# A fitted model's guesses for materials that may not exist (not calculations)

Calculations on LiBaNi2Mg4O11 (space group P-4, No. 81) with ML-r²SCAN yield an E_f of -1.97 eV/atom.